Estimates for ideal, clean interfaces

Crystal  Theory  Remark  Work of separation W_sep [J m⁻²]
CoF2(100) (P42/mnm)/Ca4P2O(001) (I4/mmm) stack  ML-estimated r²SCAN+rVV10  -  1.54
FeAl6(100) (Cmcm)/Pt6Si5(001) (P21/m) stack  ML-estimated r²SCAN+rVV10  -  3.02
TaC(100) (Fm-3m)/PbTe(100) (Fm-3m) stack  ML-estimated r²SCAN+rVV10  this method failed a lab check: work of separation  1
NbSi2(0001) (P6222)/PbSe(111) (Fm-3m) stack  ML-estimated r²SCAN+rVV10  this method failed a lab check: work of separation  0.94
Zr(10-10) (P63/mmc)/ZnO(10-10) (P63mc) stack  ML-estimated r²SCAN+rVV10  this method failed a lab check: work of separation  3.51
LaGa2(0001) (P6/mmm)/MgS(100) (Fm-3m) stack  ML-estimated r²SCAN+rVV10  this method failed a lab check: work of separation  1.14
ZrC(100) (Fm-3m)/LaH2(110) (Fm-3m) stack  ML-estimated r²SCAN+rVV10  -  1.32
P63/mmc Ti2GaN(0001) on P42/mnm MoO2(100)  ML-estimated r²SCAN+rVV10  -  4.73
film of Ce(001) on tetragonal zirconia-type ZrO2(101)  ML-estimated r²SCAN+rVV10  this method failed a lab check: a work of adhesion's change between two substrates  1.86
TbTe(100) (Fm-3m)/CoAl(100) (Pm-3m) stack  ML-estimated r²SCAN+rVV10  -  2.86
W2B(101) (I4/mcm)/Sc2C(0001) (P-3m1) stack  ML-estimated r²SCAN+rVV10  -  3.75
Mo3Ge(100) (Pm-3n)/Rb2PtCl6(100) (Fm-3m) stack  ML-estimated r²SCAN+rVV10  this method failed a lab check: work of separation  0.74